ML estimates for real and hypothetical materials.

We ran ML-r2SCAN meta-GGA on RhPb2 in contact with Ga2AsP(110) and found that its specific interface energy γ_i is 0.64 J m⁻².
When amorphous 52.7Al2O3-25.9Ta2O5-21.4SiO2 (mol%) is calculated with ML-r2SCAN meta-GGA (remark: a learned potential made the glass), the predicted band gap (tail states included) is 3.87 eV.